Calculated results with some random noise added

We ran approximate HSE06 on the C_Si-P_Si associate in alpha-quartz SiO2 and found that its binding energy Eb for neutral pair from neutral constituents (energy cost of separating the pair) is 0.61 eV.
We ran approximate HSE06 on the Sr_Hf-Vac_O associate in polar orthorhombic HfO2 [#29] and found that its binding energy Eb for Fermi energy at the conduction band edge (energy cost of separating the pair) is 0.12 eV.
We ran approximate r²SCAN on Si_i migration in GaN (q=+2) (remark: In r2SCAN a form with the displaced host atom further from the guest, or the host further rearranged, lies up to 0.3 eV below the lowest compact form) and found that its ΔEm for migration in the (0 0 1) plane is 1.09 eV.
We ran approximate HSE06 on the Cl_O-In_Ga associate in β-Ga2O3 [#12] and found that its binding energy Eb for Cl_O^{1+} + In_Ga^{0} → (Cl_O–In_Ga)^{1+} (energy cost of separating the pair) is 0.04 eV.
When the Si_C-N_i associate in 4H-SiC is calculated with approximate HSE06 (remark: Si_C–N_i(+3) can rearrange into a lower defect; Si_C–N_i can rearrange into a lower defect; N_i can rearrange into a lower defect), the binding energy Eb for Si_C^{1+} + N_i^{2+} → (Si_C–N_i)^{3+} (energy cost of separating the pair) is 3.15 eV.
We ran approximate HSE06 on the Ga_Hf-Y_Hf associate in ordered Hf0.5Zr0.5O2 [#7] (chemically ordered alloy) (remark: some electrons of Ga_Hf–Y_Hf(-4) may be the host's own; the host may rearrange around Ga_Hf–Y_Hf(-4); some electrons of Ga_Hf(-3) may be the host's own; the host may rearrange around Ga_Hf(-3)) and found that its binding energy Eb for Ga_Hf^{3-} + Y_Hf^{1-} → (Ga_Hf–Y_Hf)^{4-} (energy cost of separating the pair) is -0.4 eV.
We ran approximate HSE06 on La migration by the interstitial mechanism in MgO [Fm-3m] (rock-salt, charge +3) (remark: In r2SCAN a form with the displaced host atom further from the guest, or the host further rearranged, lies up to 0.9 eV below the lowest compact form; The r2SCAN search in 128 sites also met a path whose top is at only about 2.7 eV) and found that its migration barrier in all three dimensions is 4.94 eV.
We ran approximate HSE06 on the Ca_La-Sr_La associate in rhombohedral LaAlO3 and found that its binding energy Eb for Ca_La^{0} + Sr_La^{1-} → (Ca_La–Sr_La)^{1-} (energy cost of separating the pair) is -0.13 eV.
When the Vac_Te-Vac_Te associate in ZnTe is calculated with approximate HSE06 (remark: v_Te–v_Te can rearrange into a lower defect; v_Te can rearrange into a lower defect), the binding energy Eb for Vac_Te^{0} + Vac_Te^{2+} → (Vac_Te–Vac_Te)^{2+} (energy cost of separating the pair) is 1.16 eV.
When Ar_i migration in GeO2 [#136] (rutile, q=0) is calculated with approximate r²SCAN, the migration energy (Em) parallel to [0 0 1] is 0.58 eV.
We ran approximate HSE06 on Ca on Al's site next to Zr on Al's site in wurtzite AlN [P63mc] and found that its binding energy Eb for Ca_Al^{1-} + Zr_Al^{0} → (Ca_Al–Zr_Al)^{1-} (energy cost of separating the pair) is 0.23 eV.
When the C_Al-O_i associate in corundum (Al2O3) is calculated with approximate HSE06, the binding energy Eb for neutral pair from neutral constituents (energy cost of separating the pair) is 2.64 eV.
When the Vac_O-Vac_O associate in alpha-BeO is calculated with approximate HSE06, the ε(1-/2-) − Ev is 8.05 eV.
We ran approximate HSE06 on the Pt_Si-O_i associate in Si and found that its binding energy Eb for Pt_Si^{1+} + O_i^{0} → (Pt_Si–O_i)^{1+} (energy cost of separating the pair) is 0.53 eV.
When the C_N-P_Si associate in sinoite (Si2N2O) is calculated with approximate HSE06, the ε(1+/0) − Ev is 1.36 eV.
We ran approximate r²SCAN on H_i migration in Ta [#229] (bcc) and found that its migration barrier in all three dimensions is 0.09 eV.
When N_i migration in HfSiO4 [#141] (zircon-type, q=+3) is calculated with approximate r²SCAN, the migration barrier in all three dimensions is 2.56 eV.
We ran approximate HSE06 on the C_B-C_B associate in hexagonal BN and found that its binding energy Eb for C_B^{0} + C_B^{1+} → (C_B–C_B)^{1+} (energy cost of separating the pair) is 0.17 eV.
When Nb on Zr's site next to interstitial O in monoclinic ZrO2 [P21/c] is calculated with approximate HSE06, the binding energy Eb for Fermi energy at mid-gap (energy cost of separating the pair) is 0.46 eV.
We ran approximate r²SCAN on vacancy-assisted diffusion of substitutional Mn on Ni sites in Ni and found that its migration barrier in all three dimensions is 0.96 eV.
We ran approximate HSE06 on As on C's site next to Si on C's site in C [Fd-3m] and found that its Ec − ε(1+/1-) is 0.48 eV.
When Zn migration by the vacancy mechanism in GaAs [F-43m] (zinc-blende, on Ga's site, paired with a vacancy of Ga, charge -4) is calculated with approximate r²SCAN (remark: The guest and the vacancy have formal charges of one sign, so they may repel, and be kept together only by the definition), the migration barrier in all three dimensions is 1.58 eV.
We ran approximate r²SCAN on vacancy-assisted diffusion of substitutional P on Si sites in TiSi2 [#70] (C54) and found that its migration energy (Em) parallel to [1 0 0] is 0.81 eV.
We ran approximate r²SCAN on Fe_i migration in InGaZnO4 [#10] (ordered crystalline, q=+3, unpaired electrons: 5) and found that its migration energy (Em) parallel to [0 1 0] is 1.01 eV.
When the B_Si-B_Si associate in beta-Si3N4 is calculated with approximate HSE06, the ε(1-/2-) − Ev is 1.87 eV.
We ran approximate HSE06 on the Re_W-Vac_W associate in 2H-WSe2 (remark: at or just beyond a band edge in HSE06) and found that its ε(2-/3-) − Ev is 1.38 eV.
We ran approximate r²SCAN on Al migration by the interstitial mechanism in MoS2 [P63/mmc] (bulk 2H, charge +1) and found that its ΔEm for migration in the (0 0 1) plane is 1.27 eV.
We ran approximate HSE06 on Cr_i migration in ordered In0.5Ga0.5As [#115] (ordered zinc-blende, q=+1, unpaired electrons: 5) and found that its ΔEm for migration in the (0 0 1) plane is 0.09 eV.
When vacancy-assisted diffusion of substitutional P on As sites in AlAs (q=+1) is calculated with approximate HSE06 (remark: The lowest form's or the saddle's largest moves, in the smaller cell and then in HSE06, add up to over 0.8 Å, so HSE06's value is less sure), the migration barrier in all three dimensions is 2.39 eV.
We ran approximate HSE06 on Br migration by the interstitial mechanism in SiGe [F-43m] (ordered zinc-blende, charge +1) (remark: At the highest saddle the closed shell isn't the lowest electronic state) and found that its migration barrier in all three dimensions is 2.1 eV.
We ran approximate HSE06 on the Sn_In-Vac_In associate in InP (remark: Sn_In–v_In(0) can rearrange into a lower defect; Sn_In–v_In can rearrange into a lower defect) and found that its Ec − ε(0/1-) is 0.7 eV.
When vacancy-assisted diffusion of substitutional Si on Rh sites in Rh is calculated with approximate r²SCAN, the migration barrier in all three dimensions is 0.82 eV.